Machine-learning estimates, not calculations

P4/nmm LaCuOSe(102) on top of P-4m2 InGaAs2(100) [zincblende (110)] / ML-predicted r²SCAN+rVV10 / ideal work of separation (W_sep) 0.76 J/m^2
P4/mmm TiAl(110) on Fm-3m Au(110) / ML-predicted r²SCAN+rVV10 / ideal work of separation (W_sep) 3.29 J/m^2
Cmcm LaRh(010) on top of Fm-3m NaF(100) / ML-predicted r²SCAN+rVV10 (remark: this method failed a lab check: work of separation) / ideal work of separation (W_sep) 0.44 J/m^2
C2/m TaTe2(20-1) on top of F-43m ThNiSn(110) / ML-predicted r²SCAN+rVV10 (remark: this method failed a lab check: work of separation) / ideal work of separation (W_sep) 1.19 J/m^2
P4_2/mnm Ti2N(111) on top of Im-3m Li(100) / ML-predicted r²SCAN+rVV10 / ideal work of separation (W_sep) 1.8 J/m^2
I4/mmm SrGa4(112) on top of Pm-3m NiAl(110) / ML-predicted r²SCAN+rVV10 / ideal work of separation (W_sep) 1.84 J/m^2
Im-3m Li(100) on top of P-3m1 CaMg2Bi2(0001) / ML-predicted r²SCAN+rVV10 (remark: this method failed a lab check: work of separation) / ideal work of separation (W_sep) 1.05 J/m^2
P63/mmc Ta3AlC2(0001) on Immm Rb2PtS2(011) / ML-predicted r²SCAN+rVV10 (remark: this method failed a lab check: work of separation) / ideal work of separation (W_sep) 0.52 J/m^2
Pm-3m Ba3SnO(100) on top of P6_3/mmc WS2(0001) / ML-predicted r²SCAN+rVV10 (remark: this method failed a lab check: work of separation) / ideal work of separation (W_sep) 1.2 J/m^2
C2/m CuAl(001) on Fd-3m ZnGa2O4(111) / ML-predicted r²SCAN+rVV10 (remark: this method failed a lab check: work of separation) / ideal work of separation (W_sep) 2.65 J/m^2
C2/m Pt3Si(11-1) on top of P6/mmm SrPd5(0001) / ML-predicted r²SCAN+rVV10 / ideal work of separation (W_sep) 3.54 J/m^2
Pm-3m MgPd(110) on Cmcm SrSn(111) / ML-predicted r²SCAN+rVV10 / ideal work of separation (W_sep) 1.45 J/m^2